Rough figures, taken from calculations and perturbed at random

With approximate HSE06, we obtain for an Al_Hf substitution next to substitutional Ca on the Hf sublattice in monoclinic HfO2 (remark: the host may rearrange around Al_Hf–Ca_Hf(-1)) an energy of the -1/-3 transition below the conduction band bottom of 3.51 eV. With approximate HSE06, we obtain for F at a site normally held by C with one B atom in place of a host C atom as its nearest neighbour in 4H-SiC a binding energy in the neutral charge state of 2.75 eV. With approximate HSE06, we obtain for Ge on Si's site next to interstitial O in β-Si3N4 (remark: the host may rearrange around Ge_Si–O_i(-2)) a ε(0/-2) − E_V of 2.43 eV. Calculations on the Ta_Mo-H_i complex in bulk 2H-MoS2 with approximate HSE06 yield a pair binding energy (Ta_Mo(-1) + H_i(+1) → Ta_Mo–H_i(0)) of 0.35 eV. Calculations on As on Ga's site next to Sn on Ga's site in zinc-blende GaAs with approximate HSE06 yield a pair binding energy at total charge +2 of -0.11 eV. With approximate HSE06, we obtain for Be on B's site next to a vacancy of B in h-BN (remark: Be_B–v_B(-3) may not be converged; Be_B–v_B can rearrange into a lower defect) a -2/-3 level, VBM-referenced of 4.8 eV. With approximate HSE06, we obtain for the La_Zr-Sc_Zr pair in monoclinic ZrO2 (P21/c) (remark: the host may rearrange around La_Zr–Sc_Zr(+1); a lower state of La_Zr–Sc_Zr(+1) may be missing; the host may rearrange around La_Zr–Sc_Zr(0)) a ε(+1/0) measured down from the conduction band edge of 4.53 eV. With approximate HSE06, we obtain for B on Si's site next to interstitial Cu in silicon a Fermi-level-dependent binding energy at the conduction band's bottom of 0.47 eV. With approximate HSE06, we obtain for a vacancy of Be next to interstitial H in wurtzite BeO (P63mc) a transition level above valence band (+1/0) of 0.84 eV. With approximate r2SCAN, we obtain for the S_O–V_O complex in charge state 0 in θ-Al2O3 (remark: At the highest saddle the closed shell isn't the lowest electronic state) a migration energy (along [0 1 0]) of 4.28 eV. Calculations on a complex of N on the Se site and substitutional N on the Se sublattice in zinc-blende ZnSe with approximate HSE06 yield a binding energy with pair and constituents neutral of -0.23 eV. Calculations on an extra, interstitial Li atom beside a Fe_Ga substitution in monoclinic Ga2O3 with approximate HSE06 yield a pair binding energy at total charge +2 of -0.48 eV. With approximate HSE06, we obtain for F on O's site next to a vacancy of Sn in rutile SnO2 (remark: F_O–v_Sn(+2) can rearrange into a lower defect; the host may rearrange around F_O–v_Sn(+2); a lower state of F_O–v_Sn(+2) may be missing; F_O–v_Sn can rearrange into a lower defect; v_Sn(0) can rearrange into a lower defect; the host may rearrange around v_Sn(0); v_Sn can rearrange into a lower defect) a pair binding energy (F_O(+1) + v_Sn(0) + h⁺ → F_O–v_Sn(+2)) of 2.13 eV. With approximate r2SCAN, we obtain for diffusing Hf interstitials with charge +2 in litharge-type SnO (remark: r2SCAN's barrier changed by +0.37 eV from the smaller supercell to the larger, so it may not be converged in the cell's size; In r2SCAN a form with the displaced host atom further from the guest, or the host further rearranged, lies up to 0.5 eV below the lowest compact form) a migration enthalpy (within the (0 0 1) plane) of 2.47 eV. Calculations on Y on Zr's site in zircon-type ZrSiO4 with approximate HSE06 yield a transition level above valence band (+1/0) of -0.24 eV. With approximate HSE06, we obtain for Al on the Ti site in rutile TiO2 (remark: sensitive to the host's soft mode) a CBM-referenced depth of ε(0/-1) of 3.09 eV. Calculations on Ni interstitial, q = +2 in wurtzite GaN (unpaired electrons: 2) with approximate r2SCAN yield a long-range migration barrier (within the (0 0 1) plane) of 1.58 eV. With approximate r2SCAN, we obtain for the +2 state of vacancy-mediated S_O (V_O partner) in ZnO (wurtzite) a migration energy (within the (0 0 1) plane) of 1.66 eV. Calculations on the 1NN complex of substitutional F on the O site with F occupying one O site in α-quartz SiO2 (P3221) with approximate HSE06 yield a transition level above valence band (0/-2) of 7.35 eV. With approximate HSE06, we obtain for the N_O-Si_Hf pair in hafnon, HfSiO4 (remark: N_O–Si_Hf(+4) may not be converged) a +4/+3 thermodynamic level (from VBM) of 0.86 eV. Calculations on the Si_Al-Si_Al complex in zinc-blende AlAs with approximate HSE06 yield a Fermi-level-dependent binding energy at the valence band's top of -0.81 eV. Calculations on Pd migration by the interstitial mechanism in AlN (P63mc) (wurtzite, charge 0) with approximate HSE06 yield a rate-limiting migration barrier (within the (0 0 1) plane) of 0.49 eV. With approximate HSE06, we obtain for a single La atom replacing Ca as a nearest neighbour of the V_F defect in CaF2 (Fm-3m) (remark: La_Ca–v_F(+2) is lower with its parts further apart) a binding energy associated with La_Ca(+1) + v_F(+1) → La_Ca–v_F(+2) of -0.66 eV. With approximate HSE06, we obtain for a nearest-neighbor pair of the In vacancy and Ga substituting for In in bixbyite In2O3 (Ia-3) a 0/-1 level relative to the VBM of 1.86 eV.